Neural-network predictions for materials that may not exist (not first-principles results)

| formula | symmetry | functional | remark | highest-frequency Γ mode without LO–TO splitting [cm^-1] |
|---|---|---|---|---|
| TiSeO4 | P21/c | ML-DFT (r2SCAN) | without LO-TO splitting | 903 |
| GaVO3 | No. 14 | ML-r2SCAN+U | without LO-TO splitting | 741 |
| Cs2FeI4 | No. 4 | ML-r2SCAN+U+rVV10 | without LO-TO splitting | 196 |
| Ba4Sr2Sc8O13 | No. 28 | ML-DFT (r2SCAN) | without LO-TO splitting | 619 |
| Ba9Sr3Ta6Zn2O29 | No. 166 | ML-r2SCANh | without LO-TO splitting | 843 |
| CuNbVO6 | Cm | ML-DFT (r2SCAN) | without LO-TO splitting | 930 |
| LiMgInSe3 | Cm | ML-r2SCAN+rVV10 | without LO-TO splitting | 369 |
| Ac3O4I | P4/mmm | ML-DFT (r2SCAN) | without LO-TO splitting | 494 |
| KNb2PTe10 | No. 7 | ML-HSEsol | without LO-TO splitting | 357 |
| KTl2Rh3F12 | No. 156 | ML-DFT (r2SCAN) | without LO-TO splitting | 574 |
| ordered In0.6Al0.4As | No. 5 | ML-HSEsol | without LO-TO splitting | 360 |
| Cu2InAlS4 | No. 82 | ML-DFT (r2SCAN) | without LO-TO splitting | 424 |
| LiMg2GaTe4 | No. 7 | ML-r2SCAN+rVV10 | without LO-TO splitting | 312 |
| SrCaAc3Ag3O8 | P-1 | ML-DFT (r2SCAN) | without LO-TO splitting | 573 |
| Mg3WO6 | No. 146 | ML-hybrid DFT (HSE06) | without LO-TO splitting | 839 |
| HgAl2O4 | No. 14 | ML-DFT (r2SCAN) | without LO-TO splitting | 913 |
| InAs3O9 | No. 1 | ML-DFT (r2SCAN) | without LO-TO splitting | 991 |
| Ag2GaGdO4 | No. 82 | ML-DFT (r2SCAN) | without LO-TO splitting | 665 |
| SrGdCoMnO6 | No. 12 | ML-r2SCAN+U | without LO-TO splitting | 698 |
| KSc5Se8 | C2/m | ML-r2SCAN+rVV10 | without LO-TO splitting | 309 |
| TlSn2Br5 | No. 140 | ML-r2SCAN+rVV10 | without LO-TO splitting | 172 |
| ZnGa2Se4 | No. 82 | ML-HSEsol | without LO-TO splitting | 260 |
| BaCa3TiAs4 | No. 218 | ML-DFT (r2SCAN) | without LO-TO splitting | 312 |
| Cs8Fe2O7 | No. 14 | ML-r2SCAN+U | without LO-TO splitting | 639 |
| LuCuMo2SeO7 | No. 1 | ML-DFT (r2SCAN) | without LO-TO splitting | 838 |
| Nb3Ni | No. 223 | ML-DFT (r2SCAN) | without LO-TO splitting | 272 |
| Ra2(O2)F2 | No. 12 | ML-DFT (r2SCAN) | without LO-TO splitting | 816 |
| PdNi3 | No. 194 | ML-DFT (r2SCAN) | without LO-TO splitting | 264 |
| LiMgSbO4 | Imma | ML-DFT (r2SCAN) | without LO-TO splitting | 721 |
| CsAu2F7 | No. 15 | ML-HSEsol | without LO-TO splitting | 644 |
| NiLaCuO3 | No. 63 | ML-r2SCAN+rVV10 | without LO-TO splitting | 669 |
| Rb3Co(NO3)Br4 | No. 62 | ML-r2SCAN+U | without LO-TO splitting | 1620 |